Surrogate-model predictions

{"compound": "Pbam Y₄C₅ (100)/P6₃/mmc Mg (101̄0)", "method": "estimated r²SCAN+rVV10", "work of separation [J/m²]": 1.04}
{"compound": "Pca2₁ ZrO₂ (110)/F4̄3m AlSb (110)", "method": "estimated r²SCAN+rVV10", "work of separation [J/m²]": 1.03}
{"compound": "Fddd TiSi₂ (001)/C2/m As₂Te₃ (100)", "method": "estimated r²SCAN+rVV10", "remark": "this method failed a lab check: work of separation", "work of separation [J/m²]": 0.81}
{"compound": "I4/mmm VNi₃ (001)/Cmcm HfSi₂ (010)", "method": "estimated r²SCAN+rVV10", "work of separation [J/m²]": 5.95}